Neural-network predictions:

At the ML-DFT (r2SCAN) level, the (1 0 0) InMn8Nb3 surface [Cm, No. 8] shows a surface energy of 1.96 J/m².
According to ML-DFT (r2SCAN), non-crystalline Sr-Ge-Y-O (cation ratio Sr:Ge:Y = 46:33:21) (remark: a learned potential made the glass) has a formation energy of -2.95 eV/atom.
At the ML-DFT (r2SCAN) level, non-crystalline Y-Al-Te-O (cation ratio Y:Al:Te = 44:30:26) (remark: a learned potential made the glass) shows a static dielectric constant of 15.1.
According to ML-hybrid DFT (HSE06), Cs2La2US6 [C2/m] has a predicted band gap of 2.77 eV.
At the ML-r2SCAN+rVV10 with HSE06 band edges level, Cr(Al) in Al2SiSe [I-42d, No. 122] (remark: further charges may be stable) shows a transition level above valence band (+1/0) of 0.48 eV.
At the ML-DFT (r2SCAN) level, the (2 0 1) Ag5Mg2 surface [C2/c, No. 15] shows a work function of 4.13 eV.
According to an ML model of a dielectric-dependent hybrid + spin-orbit coupling, a LaAl0.5Sc0.5O3/LaGaO3 heterostructure (substrate: PbTiO3(001)) (remark: this method failed a lab check) has a hole barrier from the first layer into the second of 0.02 eV.
According to ML-HSE06 + spin-orbit coupling, an In0.125Al0.6875Ga0.1875As/InP heterostructure (substrate: In0.375Ga0.625As(001)) (remark: this method failed a lab check) has a hole barrier from the first layer into the second of 0.12 eV.
At the ML-DFT (r2SCAN) level, the (20-21) Cu2Pt3Ca surface [P6/mmm, No. 191] shows a work function of 4.35 eV.
At the ML-r2SCAN+rVV10 level, BeS(110) grown on CaTiO3(010), coincidence cell 4 (remark: this method failed a lab check) shows a work of separation of 0.94 J/m².
At the ML-DFT (r2SCAN) level, the (01-12) MoTe5O18 surface [P-3, No. 147] shows an ionization potential of 7.90 eV.
According to ML-DFT (r2SCAN), RbGa2 [P4/mmm, No. 123] has a plasma frequency of 4.01 eV.